Machine-learning estimates for materials that may not exist (not first-principles results).

ML-hybrid DFT (HSE06) predicts that Si18.8La11.6Sc5.8O63.8 glass (remark: a learned potential made the glass) has an estimated electronic band gap taking tail states into account of 5.76 eV.

ML-r2SCAN+rVV10 predicts that the C2/m Zn2V2O7(110)/Fm-3m SrTe(100) interface (remark: this method failed a lab check) has an interfacial work of separation of 0.61 J/m2.

ML-hybrid DFT (HSE06) gives Ba2Ti3O6(O2) (I-42m, No. 121) an enthalpy of formation of -3.17 eV per atom.

ML-r2SCAN+rVV10 gives the (102) face of BeGeP2 (I-42d, No. 122) a surface energy σ of 1.32 J/m2.

ML-r2SCAN+rVV10 predicts that sodium tin trichloride (P-43m, No. 215) (at 300 K) has a lattice contribution to thermal conductivity in the isotopically pure limit of 0.49 W/mK.

ML-hybrid DFT (HSE06) predicts that S19H15F3N2 (P-1, No. 2) has an estimated E_gap of 3.56 eV.

ML-DFT (r2SCAN) predicts that the (001) surface of MnNbTe2 (Cmce) has a surface energy σ of 0.07 J/m2.

ML-r2SCAN and r2SCAN+rVV10 gives Rb3VS4 (I-43m, No. 217) a high-frequency dielectric constant ε∞ of 3.74.